# Machine-learning estimates for possibly hypothetical materials (not simulated directly)

Compound  Functional  Remark  Result
interface of KSbO3 with KxAg1−xNbO3 (x = 0.5), coherently strained to (001)-oriented BiScO3  an ML model of a dielectric-dependent hybrid+SOC  this method failed a lab check  hole barrier from KSbO3 into K0.5Ag0.5NbO3 -0.57 eV
interface of β-(InxGa1−x)2O3 (x = 0.25) with β-(AlxGa1−x)2O3 (x = 0.125), coherently strained to (010)-oriented β-In0.5Ga1.5O3  an ML model of a dielectric-dependent hybrid+SOC  this method failed a lab check  hole barrier from β-In0.5Ga1.5O3 into β-Al0.25Ga1.75O3 -0.07 eV
interface of CaHfSe3 with LaScO3, coherently strained to (001)-oriented SrTiO3  an ML model of a dielectric-dependent hybrid+SOC  this method failed a lab check  hole barrier from CaHfSe3 into LaScO3 0.05 eV
interface of β-AlGaO3 with β-Al0.25In0.5Ga1.25O3, coherently strained to (−201)-oriented β-Al0.75In0.25GaO3  an ML model of a dielectric-dependent hybrid+SOC  this method failed a lab check  hole barrier from β-AlGaO3 into β-Al0.25In0.5Ga1.25O3 -0.55 eV
interface of LaxY1−xScO3 (x = 0.5) with Ba0.5Sr0.5Zr0.25Ti0.75O3, coherently strained to (001)-oriented Sr0.5Pb0.5ZrO3  an ML model of a dielectric-dependent hybrid+SOC  this method failed a lab check  hole barrier from La0.5Y0.5ScO3 into Ba0.5Sr0.5Zr0.25Ti0.75O3 -0.26 eV
interface of BaTixGe1−xO3 (x = 0.5) with NaTaxSb1−xO3 (x = 0.5), coherently strained to (001)-oriented GdScO3  an ML model of a dielectric-dependent hybrid+SOC  this method failed a lab check  hole barrier from BaTi0.5Ge0.5O3 into NaTa0.5Sb0.5O3 0.59 eV
interface of AgTaO3 with SrGeO3, coherently strained to (001)-oriented LSAT  an ML model of a dielectric-dependent hybrid+SOC  this method failed a lab check  hole barrier from AgTaO3 into SrGeO3 0.60 eV
interface of SrSnxTi1−xO3 (x = 0.25) with YGaO3, coherently strained to (001)-oriented SrTiO3  an ML model of a dielectric-dependent hybrid+SOC  this method failed a lab check  hole barrier from SrSn0.25Ti0.75O3 into YGaO3 0.16 eV